# Estimates from a network trained on simulations for possibly hypothetical materials (not simulated directly)

With ML-r2SCAN+rVV10 with HSE06 band edges, we obtain for the Ba₄Ta₂O₉(101̄0)/SiC(110) (F4̄3m) interface a VBO (Ba₄Ta₂O₉ − SiC) of -0.71 eV.
With ML-r2SCAN+rVV10, we obtain for TiTc(100) grown on MgO(100) (remark: this method failed a lab check) an ideal work of separation (W_sep) of 1.58 J m⁻².
Calculations on a WRh₃/3C-SiC(001) Schottky contact with ML-r2SCAN with HSE06 band edges (remark: this method failed a lab check) yield a Schottky barrier height for electrons of 0.76 eV.
Calculations on Ba₂InAlO₅ (Ima2, No. 46) with ML-DFT (r2SCAN) yield a static dielectric constant κ of 14.5.
With ML-r2SCAN with HSE06 band edges, we obtain for interstitial Ac in AcTaO₄ (Cmc2₁, No. 36) (growth conditions most conducive to defect formation) (remark: further charges may be stable) a defect formation energy E^f for a mid-gap Fermi level of -0.30 eV.
Calculations on amorphous Si80Al14Ti6 oxynitride with 24% N with ML-hybrid DFT (HSE06) (remark: a learned potential made the glass) yield a predicted bandgap with tail states of 3.52 eV.
With ML-DFT-PBEsol, we obtain for Ir3Fe5P3 (Amm2) a formation energy from the elements of -0.37 eV/atom.
With ML-DFT (r2SCAN), we obtain for the (001) facet of Na₈PdGa (P1̄, No. 2) a vacuum work function of 2.62 eV.
With ML-DFT (r2SCAN), we obtain for Cs₂CdI₄ (Pnma, No. 62) a formation energy from the elements of -1.35 eV/atom.
With ML-r2SCAN with HSE06 band edges, we obtain for Li replacing Zn in CuZn₂GaSe₄ (I4̄2m, No. 121) (remark: further charges may be stable) a transition level ε(−1/0) measured from the VBM of 0.08 eV.
With ML-r2SCAN with HSE06 band edges, we obtain for a Mo₂N/ZnO(0001̄) Schottky contact (remark: this method failed a lab check) a Schottky barrier height for electrons of 0.28 eV.
Calculations on K₂NaI₃O₉ (P1̄, No. 2) with ML-r2SCAN+rVV10 yield a hole eff. mass of 4.4 m0.